Learned estimates of DFT results for known or invented materials (not simulated directly).

Within ML-r2SCAN+rVV10, a beryllium oxide (112̄0)/copper(111) junction (remark: this method failed a lab check) is found to have a work per unit area to separate the interface into two free surfaces of 0.87 J/m^2.
an AlB2-type yttrium disilicide (101̄1)/Y₃Ge₄(001) junction was studied in ML-r2SCAN+rVV10 (remark: this method failed a lab check), where its work per unit area to separate the interface into two free surfaces equals 1.67 J/m^2.
a Ti₂AlC(0001)/lutetium tantalate (110) (C2/c) junction was studied in ML-r2SCAN+rVV10 (remark: this method failed a lab check), where its work per unit area to separate the interface into two free surfaces equals 1.93 J/m^2.
Within ML-r2SCAN+rVV10, a hexagonal molybdenum ditelluride (0001)/indium antimonide (100) junction (remark: this method failed a lab check) is found to have a work per unit area to separate the interface into two free surfaces of 0.29 J/m^2.
a SmSI(0001)/yttrium nitride (100) junction was studied in ML-r2SCAN+rVV10 (remark: this method failed a lab check), where its work per unit area to separate the interface into two free surfaces equals 0.34 J/m^2.
Within ML-r2SCAN+rVV10, P-3m1 Pr2O3(0001) on P-62m Pd2Si(0001) (remark: this method failed a lab check) is found to have a work per unit area to separate the interface into two free surfaces of 1.39 J/m^2.
a LiAlGe(100)/calcium fluoride (110) junction was studied in ML-r2SCAN+rVV10 (remark: this method failed a lab check), where its work per unit area to separate the interface into two free surfaces equals 0.79 J/m^2.
I4/mcm Cr5B3(001) on Pm-3m BaTiO3(110) was studied in ML-r2SCAN+rVV10 (remark: this method failed a lab check), where its work per unit area to separate the interface into two free surfaces equals 2.50 J/m^2.
a cesium(100)/hexagonal molybdenum ditelluride (0001) junction was studied in ML-r2SCAN+rVV10 (remark: this method failed a lab check), where its work per unit area to separate the interface into two free surfaces equals 0.56 J/m^2.
an yttrium phosphide (100)/aluminum nitride (101̄0) junction was studied in ML-r2SCAN+rVV10 (remark: this method failed a lab check), where its work per unit area to separate the interface into two free surfaces equals 1.18 J/m^2.
Fm-3m Rh(100) on R-3 Mo3Te4(10-11) was studied in ML-r2SCAN+rVV10 (remark: this method failed a lab check), where its work per unit area to separate the interface into two free surfaces equals 2.27 J/m^2.
a tantalum diantimonide (101̄)/calcium selenide (100) junction was studied in ML-r2SCAN+rVV10 (remark: this method failed a lab check), where its work per unit area to separate the interface into two free surfaces equals 0.36 J/m^2.
a trigonal silica(011̄1)/silica(101) (P4₁2₁2) junction was studied in ML-r2SCAN+rVV10 (remark: this method failed a lab check), where its work per unit area to separate the interface into two free surfaces equals 3.43 J/m^2.
Within ML-r2SCAN+rVV10, a ruthenium dioxide (110)/magnesium diboride (101̄0) junction, coincidence cell 3 (remark: this method failed a lab check) is found to have a work per unit area to separate the interface into two free surfaces of 3.50 J/m^2.
Within ML-r2SCAN+rVV10, an aluminum(110)/silver aluminum telluride (110) junction (remark: this method failed a lab check) is found to have a work per unit area to separate the interface into two free surfaces of 0.80 J/m^2.
a barium iodide (100)/rubidium fluoride (100) junction was studied in ML-r2SCAN+rVV10 (remark: this method failed a lab check), where its work per unit area to separate the interface into two free surfaces equals 0.12 J/m^2.
Within ML-r2SCAN+rVV10, a trigonal lanthanum oxide (0001)/zinc selenide (110) junction (remark: this method failed a lab check) is found to have a work per unit area to separate the interface into two free surfaces of 0.89 J/m^2.
I4122 CdAs2(110) on P3221 SiO2(10-10) was studied in ML-r2SCAN+rVV10 (remark: this method failed a lab check), where its work per unit area to separate the interface into two free surfaces equals 1.37 J/m^2.
Within ML-r2SCAN+rVV10, P63/mmc SrIn2P2(10-10) on F-43m ScNiSb(110) (remark: this method failed a lab check) is found to have a work per unit area to separate the interface into two free surfaces of 1.14 J/m^2.
Within ML-r2SCAN+rVV10, a ThRh₃(111)/cubic cadmium sulfide (100) junction (remark: this method failed a lab check) is found to have a work per unit area to separate the interface into two free surfaces of 2.31 J/m^2.
Within ML-r2SCAN+rVV10, a CuMnAs(001)/lanthanum fluoride selenide (0001) junction (remark: this method failed a lab check) is found to have a work per unit area to separate the interface into two free surfaces of 1.05 J/m^2.
a tin selenide (010) (Cmcm)/xenon difluoride (101) junction, coincidence cell 2 was studied in ML-r2SCAN+rVV10 (remark: this method failed a lab check), where its work per unit area to separate the interface into two free surfaces equals 1.05 J/m^2.
Within ML-r2SCAN+rVV10, a Bi₂In₄S₉(001)/hexagonal cadmium sulfide (101̄0) junction (remark: this method failed a lab check) is found to have a work per unit area to separate the interface into two free surfaces of 0.60 J/m^2.
Within ML-r2SCAN+rVV10, P63mc GaN(0001)A on P63/mmc MoSe2(0001) (remark: this method failed a lab check) is found to have a work per unit area to separate the interface into two free surfaces of 0.55 J/m^2.